Calculated results with some random noise added

approximate HSE06 hybrid DFT run on monoclinic HfO₂, Ta-Sr pair (Ta_Hf–Sr_Hf) finished: pairing energy for (Sr_Hf–Ta_Hf)′′ from Sr_Hf′′ + Ta_Hf× (positive if bound) = 0.24 eV